| crystal | symmetry | case | functional | remark | result |
|---|---|---|---|---|---|
| CoSr4O6 | P21 | - | ML-HSE | - | predicted band gap 2.59 eV |
| orthorhombic Cs2Se3(010) grown on cubic NaCl(100) | - | - | ML-r²SCAN+rVV10 with HSE06 band edges | - | valence offset (film less substrate) 3.17 eV |
| SnZr2C | P63/mmc | - | ML-r²SCAN | without LO-TO splitting | top optical phonon 560 cm-1 |
| rhombohedral Ti8C5(01-12)/cubic ZnS(110) interface | - | - | ML-r²SCAN+rVV10 with HSE06 band edges | this method failed a lab check | electron barrier 1.03 eV |
| TiHf2ScN4 | Cmmm | - | ML-GGA-PBEsol | - | predicted band gap 0.00 eV |
| La2PdGa | Imma | - | ML-r²SCAN | - | bulk modulus 58 GPa |
| glassy Ge21Sb22Te48S9 | - | - | ML-r²SCAN+D3 | a learned potential made the glass | formation energy -0.01 eV/atom |
| Ca4O3 | Pm-3m | - | ML-r²SCAN+rVV10 | - | predicted band gap 0.00 eV |
| Dy3BS6 | Cmc21 | (010) surface, from the bulk band edges | ML-r²SCAN | 4f levels left out | ionization energy 6.92 eV |
| C6H4F2SrN2 | P21/c | - | ML-r²SCAN+rVV10 | - | mean electron mass 4.2 m_e |
| KSnC2O4F | P21/c | - | ML-r²SCAN | - | static permittivity 8.4 |
| I41md TaP(001) on P-3m1 MgCl2(0001) | - | - | ML-r²SCAN+rVV10 with HSE06 band edges | this method failed a lab check | electron barrier 1.37 eV |
| orthorhombic perovskite ScNdO3 | - | - | ML-r²SCAN | - | energy of formation -3.82 eV/atom |
| glassy Al16C28O13H43 (2.284 g/cm3) | - | - | ML-r²SCAN | a learned potential made the glass | static dielectric constant 6.32 |
| Sn2SrRb2Cl8 | I4/mcm | (001)-oriented surface, from the bulk band edges | ML-HSE | - | ionization energy 5.81 eV |
| AlP(001)–HfRh3 interface | - | - | ML-r²SCAN | - | interface energy 0.25 J/m² |